Estimates, from a fitted model

# ML-estimated bandgap [electron volts]; ML-estimated volume per atom [Å³]; ML-estimated Debye temperature [kelvins]; ML-estimated bulk modulus K [gigapascals]
AlGaAg2Se4: 2.20 24.2 205 55
Rb4HgGe2O7: 3.36 18.81 226 46
Cu2ZnSn0.65Ge0.35S4: 1.66 19.54 320 75
Ba1.9Ca0.1HN: 1.74 23.7 202 33
Na1.5Li1.5NdB2O6: 5.59 11.22 472 80
HgSe0.2S0.8: 0.89 25.4 153 56
KCl0.02Br0.98: 7.22 35.9 170 15
Zr3Cd9RuSe6Br21: 2.02 29.3 151 21
Ba0.1Eu0.9O: 1.22 17.50 333 100
Sr2YSbO6: 4.14 14.04 484 140
Ga2S3TeZn: 2.92 23.2 288 49
NdFeS3: 0.72 19.64 306 79
K5SrMn2SnP5: 1.03 27.5 244 30
Li4Sr2EuGe2Se9: 2.18 24.3 225 38
Sr3Ga1.4In0.6P4: 1.51 25.3 299 51
BiSeCl: 1.52 27.4 149 30
Rb2HgSe2: 2.63 36.0 130 18
Pb0.96Sn0.04I2: 2.41 41.8 101 15
Dy3Al4In9Pb2S26: 1.96 22.5 256 55
CuTi0.4Sn1.6S4 (Fd-3m): 0.70 20.6 274 67
NaIrS2: 1.35 17.80 301 80
Rb2DyCu3Te4: 1.24 28.6 172 30
Rb2SnI5.7F0.3 (Fm-3m): 1.24 42.1 103 11
Tb2Ti1.99Si0.01O7 (Fd-3m): 3.53 11.81 534 200
GaAgAs2S6: 2.14 22.2 216 26
Mn0.8Cr0.2CN2 (Pna21): 2.93 12.68 433 80
SrZnMo2O8 (I41/a): 3.96 13.87 336 68
BiRhS3O6: 1.96 14.87 290 54
K6Sn2S7: 2.90 30.2 202 19
Pb0.4Sn0.06Cd0.24Sr0.3MoO4: 3.19 14.45 289 68
Na6Zn0.5Hg0.5Se4: 2.42 25.4 221 28
Sr6Ca3V4W3O28: 3.13 14.14 363 71